Estimated by a model fitted to DFT

R-3m CuAlO2(01-12) on Pm-3m BaSnO3(100); ML-r2SCAN+rVV10; work of separation 2 J/m²
film of trigonal Ni2In3(0001) on orthorhombic Ti6Ge5(011); ML-r2SCAN+rVV10; work of separation 2.4 J/m²
film of A15 Nb3Au(110) on orthorhombic Cu3Sn(100); ML-r2SCAN+rVV10; work of separation 3.5 J/m²
P-31m Ta2N(10-10) on P-3m1 SrMg2N2(0001); ML-r2SCAN+rVV10 (remark: this method failed a lab check: work of separation); work of separation 2.3 J/m²
I-42d CaGeN2(100) on P42/nmc ZrO2(001); ML-r2SCAN+rVV10; work of separation 2.1 J/m²
film of fcc aluminum(110) on rhombohedral NaInS2(10-14); ML-r2SCAN+rVV10 (remark: this method failed a lab check: work of separation); work of separation 0.8 J/m²
film of half-Heusler LiAlSi(110) on orthorhombic silver sulfate (011); ML-r2SCAN+rVV10; work of separation 1.9 J/m²
film of α2-Ti3Al(10-10) on fcc copper(110); ML-r2SCAN+rVV10; work of separation 3.5 J/m²
film of antifluorite diiridium phosphide (110) on tetragonal TaMoN(001); ML-r2SCAN+rVV10; work of separation 2.2 J/m²
film of cubic ZrMo2(110) on cubic gallium nitride (110); ML-r2SCAN+rVV10 (remark: this method failed a lab check: work of separation); work of separation 3.7 J/m²
film of tetragonal zirconium trialuminide (001) on orthorhombic Sr3Sn2O7(100); ML-r2SCAN+rVV10 (remark: this method failed a lab check: work of separation); work of separation 1.6 J/m²
film of cubic TmMg(110) on α-Pt2Si(101); ML-r2SCAN+rVV10; work of separation 3.7 J/m²
film of hexagonal Pt2B(0001) on cubic potassium chloride (100); ML-r2SCAN+rVV10 (remark: this method failed a lab check: work of separation); work of separation 0.5 J/m²
I4/mcm TiSb2(112) on I4/mmm TiAl3(101); ML-r2SCAN+rVV10; work of separation 2.4 J/m²
film of monoclinic barium bismuthate (010) on orthorhombic silver selenate (011); ML-r2SCAN+rVV10; work of separation 1 J/m²
film of hexagonal cadmium(10-10) on hexagonal LaCu2(10-11); ML-r2SCAN+rVV10; work of separation 1.8 J/m²
film of hexagonal nickel nitride (10-11) on cubic ScNiBi(110); ML-r2SCAN+rVV10 (remark: this method failed a lab check: work of separation); work of separation 3 J/m²
film of tetragonal rubidium tetrafluoroaluminate (100) on orthorhombic AlGaN2(110) [wurtzite (10-10)]; ML-r2SCAN+rVV10; work of separation 1.2 J/m²
film of orthorhombic Nb3B4(001) on monoclinic CuAl(10-1); ML-r2SCAN+rVV10; work of separation 3.7 J/m²
film of tetragonal yttrium disilicide (001) on defect chalcopyrite zinc indium selenide (100); ML-r2SCAN+rVV10 (remark: this method failed a lab check: work of separation); work of separation 0.7 J/m²
film of γ′-Cu3Al(100) on hexagonal terbium(10-11); ML-r2SCAN+rVV10; work of separation 2.6 J/m²
film of cubic barium stannate (110) on orthorhombic antimony selenide (100); ML-r2SCAN+rVV10; work of separation 0.7 J/m²
film of cubic yttrium hexaboride (111) on cubic barium stannate (100); ML-r2SCAN+rVV10 (remark: this method failed a lab check: work of separation); work of separation 1.9 J/m²
Fm-3m NaCl(100) on Cmcm DyCl3(001); ML-r2SCAN+rVV10; work of separation 0.2 J/m²